Predictions of a model fitted to DFT for materials that may not exist (not calculations)

LaSc3Ge2 (P4/nmm), (001) surface by ML-r2SCAN+rVV10 -> work function 2.53 eV
InₓGa₁₋ₓP (x = 0.5)/InₓGa₁₋ₓP (x = 0.375), coherently strained to (001)-oriented GaAs by ML-HSE06 with spin–orbit coupling (remark: this method failed a lab check) -> hole barrier from the first layer into the second -0.03 eV
rhombohedral Al₂PtMgO₆ (R3, #146) by ML-r2SCAN -> estimated band gap 2.82 eV
monoclinic Mg₃Ra₃Sb₂AsF₃ (P2₁, #4) by ML-HSE06 -> estimated band gap 1.93 eV